Estimates, from a fitted model

For each compound: ML-estimated band gap E_g [electronvolts]; ML-estimated bulk modulus [GPa]
Na2HgH4Se2O2 | 2.4 22
Ag2 Ge3 Mn1 S8 | 2.2 38
In2 Li2 Pb1 S7 Sn1 | 2.2 37
Sn₀.₉₉Ba₀.₀₁Sb₄Se₇ | 0.76 40
Nd2 O4 Sr1 | 4.9 110
Ba3 O16 P4 Y2 | 7.1 76
Zn0.6Hg0.4Se | 1.0 58
Er₀.₈₅Pr₀.₁₅AsSe₄ | 1.3 38
Ca3Si0.7Ge0.3O | 0.8 67
Cr1 Gd1 O6 Zn3 | 3.0 160
O4 S4 Ti1 Y4 | 1.0 100
Cd₀.₃₈Hg₀.₆₂Te | 0.31 41
Hg0.99Zn0.01S | 1.6 31
Ag2 I5 Na3 | 3.5 17
Cr8 Mn12 O58 Pb17 | 1.5 58
TiNi0.1Co0.9O3 [R-3] | 2.2 180
Ag₀.₅Ge₀.₉₉Si₀.₀₁Bi₁.₇₅S₄ | 1.3 41
Li7P2.99F0.01S11 | 3.6 30
Ba0.63Fe0.37O | 1.4 80
cubic Br3 I3 Rb2 Sn2 [Pm-3m, #221] | 1.5 17
NaGeAs | 0.9 38
TiCeBr4 | 2.4 21
In₁.₉₉Ag₀.₀₃Se₂.₉₇ | 1.6 31
Ag2 Ba3 Se8 Sn2 | 1.6 39
Br4 S1 | 2.4 9
orthorhombic Mn2 O5 Sr1 [Pbam, #55] | 1.6 130
CuHg3(SCl2)2 | 1.9 29
Be2 Ca3 O5 | 6.9 110
NdNi₀.₀₅Cu₀.₉₅O₂ | 3.0 110
AlO6Sm3 | 5.6 150
Bi1 K1 S6 Ti2 | 1.2 32
Bi1 Hg1 Na3 Se4 | 1.4 30